Crystal	Symmetry	Theory	Maximum energy harvesting figure of merit [GPa]
Ca1 Li2 S4 Ti1	I-42m, tetragonal	ML-r²SCAN	8.90
Cd4 S1 Se3	Pmn21, orthorhombic	ML-r2SCAN+rVV10 and r2SCAN	1.60